Within ML-r2SCAN, the (001) face of SrTeSe4 (I4_1/a, tetragonal) is found to have a surface energy γ of 0.23 J/m^2.